Surrogate-model predictions

When Fm-3m NbN(100) on I4/mmm Ba2ZrO4(001) is calculated with surrogate r²SCAN+rVV10 (remark: this method failed a lab check: work of separation), the work of separation is 0.69 J m-2.